{"formula": "amorphous As85La15 oxynitride with 35% N", "xc": "ML-DFT-r2SCAN", "remark": "a learned potential made the glass", "predicted gap with tail states [eV]": 2.49}
{"formula": "a-Al₂O₃-La₂O₃-GeO₂ (29.4 mol% La₂O₃ and 16.5 mol% GeO₂, balance Al₂O₃)", "xc": "ML-DFT-HSE06", "remark": "a learned potential made the glass", "predicted gap with tail states [eV]": 5.23}
{"formula": "amorphous Sc38Si32Ti30 oxide", "xc": "ML-DFT-r2SCAN", "remark": "a learned potential made the glass", "predicted gap with tail states [eV]": 3.25}
{"formula": "a-Si₀.₉₃Sc₀.₀₇O₁.₆₃N₀.₂₂", "xc": "ML-DFT-HSE06", "remark": "a learned potential made the glass", "predicted gap with tail states [eV]": 4.90}
{"formula": "a-Se₄₇Te₃₅Ge₁₈", "xc": "ML-r²SCAN+D3", "remark": "a learned potential made the glass", "predicted gap without tail states [eV]": 1.30}
{"formula": "amorphous Ta37Al33Si20Ti10 oxide", "xc": "ML-DFT-HSE06", "remark": "a learned potential made the glass", "predicted gap with tail states [eV]": 4.57}
{"formula": "amorphous Sb60Ti40 oxynitride with 24% N", "xc": "ML-DFT-HSE06", "remark": "a learned potential made the glass", "predicted gap with tail states [eV]": 2.76}
{"formula": "amorphous Te78Cu22 oxynitride with 37% N", "xc": "ML-DFT-HSE06", "remark": "a learned potential made the glass", "predicted gap with tail states [eV]": 2.64}